Machine-learning estimates, not calculations

The Ti_Al-K_i pair in alpha-Al2O3 was studied in ML-predicted HSE06, where its binding energy (positive if they attract) (Fermi level at mid-gap) equals 0.17 eV.

Within ML-HSE06, Ti on Zn's site next to interstitial F in InGaZnO4 in P2/m (an ordered alloy) is found to have a binding energy (positive if they attract) (between neutral defects) of 3.03 eV.